Estimated by a model fitted to DFT

ML-estimated r2SCAN+rVV10 run on TaGe2(0001) [P6_222] on a SrMg2Bi2(10-11) [P-3m1] substrate (remark: this method failed a lab check: work of separation) finished: ideal work of separation = 1.32 J/m^2
ML-estimated r2SCAN+rVV10 run on ZnF2(100) [P4_2/mnm] on a Cu2ZnSiS4(010) [Pmn2_1] substrate finished: ideal work of separation = 0.37 J/m^2
ML-estimated r2SCAN+rVV10 run on R-3m RbNdO2(0001) on F-43m ZnS(111)B finished: ideal work of separation = 0.66 J/m^2
ML-estimated r2SCAN+rVV10 run on ZrAl3(001) [I4/mmm] on a ScNi2(110) [Fd-3m] substrate finished: ideal work of separation = 4.07 J/m^2
ML-estimated r2SCAN+rVV10 run on PdCoO2(01-12) [R-3m] on a MoS2(0001) [P6_3/mmc] substrate (remark: this method failed a lab check: work of separation) finished: ideal work of separation = 0.7 J/m^2
ML-estimated r2SCAN+rVV10 run on P-6m2 TaN(11-20) on I4/mmm NbGa3(101) finished: ideal work of separation = 3.28 J/m^2
ML-estimated r2SCAN+rVV10 run on Pnma CaSnO3(001) on I-42d CuPN2(100) finished: ideal work of separation = 1.74 J/m^2
ML-estimated r2SCAN+rVV10 run on Mo(111) [Im-3m] on a ScB2(10-11) [P6/mmm] substrate finished: ideal work of separation = 3.59 J/m^2
ML-estimated r2SCAN+rVV10 run on I-42d AgAlS2(101) on C2/c MgGeO3(110) finished: ideal work of separation = 0.99 J/m^2
ML-estimated r2SCAN+rVV10 run on CoAl(110) [Pm-3m] on a La2Si2O7(011) [P2_1/c] substrate (remark: this method failed a lab check: work of separation) finished: ideal work of separation = 0.76 J/m^2
ML-estimated r2SCAN+rVV10 run on VTc(111) [Pm-3m] on a TlCl(110) [Pm-3m] substrate (remark: this method failed a lab check: work of separation) finished: ideal work of separation = 1.55 J/m^2
ML-estimated r2SCAN+rVV10 run on YAg(110) [Pm-3m] on a Cu3Au(111) [Pm-3m] substrate finished: ideal work of separation = 2.73 J/m^2
ML-estimated r2SCAN+rVV10 run on Te(10-10) [P3_121] on a RbYS2(10-14) [R-3m] substrate finished: ideal work of separation = 0.35 J/m^2
ML-estimated r2SCAN+rVV10 run on Pm-3m ScAl3(100) on Pnma SrSnO3(010) (remark: this method failed a lab check: work of separation) finished: ideal work of separation = 2.82 J/m^2
ML-estimated r2SCAN+rVV10 run on SrMg(111) [Pm-3m] on a LaB6(111) [Pm-3m] substrate finished: ideal work of separation = 1.8 J/m^2
ML-estimated r2SCAN+rVV10 run on KPrO2(0001) [R-3m] on a Cu3PSe4(010) [Pmn2_1] substrate finished: ideal work of separation = 0.46 J/m^2